Surrogate-model predictions

Q: What does ML-HSE06 give for a complex of Zr-site Ga and Co in an interstitial position in monoclinic zirconium oxide?
A: The binding energy (energy released on pairing) for (Ga$_{\mathrm{Zr}}$-Co$_{\mathrm{i}}$)[−1] from Ga$_{\mathrm{Zr}}$[−1] + Co$_{\mathrm{i}}$[0] is 0.63 eV.

Task: estimate the ML-predicted HSE06 result for a complex of Cu-site As and O-site Cl in cuprite (dicopper oxide).
Answer: binding energy (energy released on pairing) for Fermi level in the middle of the gap 0.79 eV

Q: What does estimated HSE06 give for a complex of C at a substitutional site and Co in an interstitial position in diamond cubic elemental silicon (Fd$\bar{3}$m, No. 227)?
A: The binding energy (energy released on pairing) for Fermi level at the valence band maximum is -0.11 eV.

Q: What does ML-estimated HSE06 give for a complex of Hf-site Ca and Ni in an interstitial position in baddeleyite-type hafnium dioxide?
A: The binding energy (energy released on pairing) for (Ca$_{\mathrm{Hf}}$-Ni$_{\mathrm{i}}$)[−1] from Ca$_{\mathrm{Hf}}$[−2] + Ni$_{\mathrm{i}}$[+1] is 0.97 eV.

Q: What does ML-HSE06 give for a complex of C-site Ga and Si-site P in 4H-carborundum?
A: The binding energy (energy released on pairing) for (Ga$_{\mathrm{C}}$-P$_{\mathrm{Si}}$)[+1] from Ga$_{\mathrm{C}}$[0] + P$_{\mathrm{Si}}$[+1] is 0.83 eV.

Task: estimate the estimated HSE06 result for a complex of B-site Sc and H in an interstitial position in cubic boron monoarsenide.
Answer: binding energy (energy released on pairing) for Fermi level in the middle of the gap 0.44 eV

Q: What does surrogate HSE06 give for a complex of Cd-site Ag and Cd-site Mn in zinc-blende cadmium(II) telluride (F$\bar{4}$3m, No. 216)?
A: The binding energy (energy released on pairing) for Fermi level in the middle of the gap is 0.06 eV.

Task: estimate the ML-predicted HSE06 result for a complex of N-site P and Si-site Sn in sinoite (disilicon dinitride oxide).
Answer: binding energy (energy released on pairing) for (P$_{\mathrm{N}}$-Sn$_{\mathrm{Si}}$)[+3] from P$_{\mathrm{N}}$[+2] + Sn$_{\mathrm{Si}}$[0] + h⁺ 1.42 eV

Q: What does surrogate HSE06 give for a complex of Ga-site Zr and Li in an interstitial position in β-gallia (C2/m, No. 12)?
A: The binding energy (energy released on pairing) for Fermi level in the middle of the gap is -0.39 eV.

Q: What does surrogate HSE06 give for Hf on Al's site next to Na on Al's site in θ-Al2O3 (C2/m)?
A: The binding energy (energy released on pairing) for (Hf$_{\mathrm{Al}}$-Na$_{\mathrm{Al}}$)[+1] from Hf$_{\mathrm{Al}}$[+1] + Na$_{\mathrm{Al}}$[0] is 0.4 eV.

Q: What does ML-HSE06 give for Ga on N's site next to W on Al's site in wurtzite AlN (P63mc)?
A: The binding energy (energy released on pairing) for (Ga$_{\mathrm{N}}$-W$_{\mathrm{Al}}$)[+6] from Ga$_{\mathrm{N}}$[+3] + W$_{\mathrm{Al}}$[+3] is -2.11 eV.

Task: estimate the surrogate HSE06 result for a complex of Ag at a substitutional site and Se at a substitutional site in diamond-cubic germanium.
Answer: binding energy (energy released on pairing) for (Ag$_{\mathrm{Ge}}$-Se$_{\mathrm{Ge}}$)[0] from Ag$_{\mathrm{Ge}}$[−2] + Se$_{\mathrm{Ge}}$[+2] 1.85 eV

Q: What does ML-estimated HSE06 give for a complex of O-site S and the O vacancy in bixbyite indium sesquioxide?
A: The binding energy (energy released on pairing) for Fermi level at the host's own trapped hole's level is -2.74 eV.

Task: estimate the ML-predicted HSE06 result for Zn on Ge's site next to interstitial Mn in rutile GeO2 (P42/mnm).
Answer: binding energy (energy released on pairing) for (Zn$_{\mathrm{Ge}}$-Mn$_{\mathrm{i}}$)[−1] from Zn$_{\mathrm{Ge}}$[−2] + Mn$_{\mathrm{i}}$[+1] 1.56 eV

Q: What does surrogate HSE06 give for a complex of the O vacancy and C in an interstitial position in α-quartz silicon(IV) oxide (P3$_2$21, No. 154)?
A: The binding energy (energy released on pairing) for (V$_{\mathrm{O}}$-C$_{\mathrm{i}}$)[−2] from V$_{\mathrm{O}}$[0] + C$_{\mathrm{i}}$[−2] is 1.44 eV.

Q: What does ML-HSE06 give for a complex of Ga-site Cd and Ga-site Y in wurtzite gallium mononitride (P6$_3$mc, No. 186)?
A: The binding energy (energy released on pairing) for Fermi level at the conduction band minimum is 0.01 eV.

Q: What does estimated HSE06 give for W on Y's site next to interstitial O in cubic Y2O3 (Ia-3)?
A: The binding energy (energy released on pairing) for (W$_{\mathrm{Y}}$-O$_{\mathrm{i}}$)[+3] from W$_{\mathrm{Y}}$[+3] + O$_{\mathrm{i}}$[0] is 0.25 eV.

Task: estimate the surrogate HSE06 result for Ga on As's site next to Sr on Ga's site in zinc-blende GaAs (F-43m).
Answer: binding energy (energy released on pairing) for neutral defects 0.98 eV

Q: What does surrogate HSE06 give for Te on S's site next to W on Mo's site in 2H-MoS2 (P63/mmc)?
A: The binding energy (energy released on pairing) for neutral defects is -0.04 eV.

Task: estimate the estimated HSE06 result for a complex of Zn-site Mo and Zn-site Sn in zincite (zinc monoxide).
Answer: binding energy (energy released on pairing) for (Mo$_{\mathrm{Zn}}$-Sn$_{\mathrm{Zn}}$)[+3] from Mo$_{\mathrm{Zn}}$[+1] + Sn$_{\mathrm{Zn}}$[+2] -0.79 eV

Q: What does estimated HSE06 give for Lu on W's site next to interstitial O in 2H-WS2 (P63/mmc)?
A: The binding energy (energy released on pairing) for (Lu$_{\mathrm{W}}$-O$_{\mathrm{i}}$)[0] from Lu$_{\mathrm{W}}$[−1] + O$_{\mathrm{i}}$[0] + h⁺ is 0.65 eV.

Task: estimate the surrogate HSE06 result for N on O's site next to Si on Sn's site in rutile SnO2 (P42/mnm).
Answer: binding energy (energy released on pairing) for (N$_{\mathrm{O}}$-Si$_{\mathrm{Sn}}$)[−1] from N$_{\mathrm{O}}$[−1] + Si$_{\mathrm{Sn}}$[0] -0.13 eV

Q: What does ML-predicted HSE06 give for a complex of Sr-site Ca and Sr-site Re in tetragonal strontium titanium oxide?
A: The binding energy (energy released on pairing) for (Ca$_{\mathrm{Sr}}$-Re$_{\mathrm{Sr}}$)[0] from Ca$_{\mathrm{Sr}}$[0] + Re$_{\mathrm{Sr}}$[0] is -0.09 eV.

Q: What does ML-estimated HSE06 give for a complex of Cu in an interstitial position and Cu in an interstitial position in 2H-tungsten(IV) selenide?
A: The binding energy (energy released on pairing) for (Cu$_{\mathrm{i}}$-Cu$_{\mathrm{i}}$)[0] from Cu$_{\mathrm{i}}$[0] + Cu$_{\mathrm{i}}$[0] is 0.5 eV.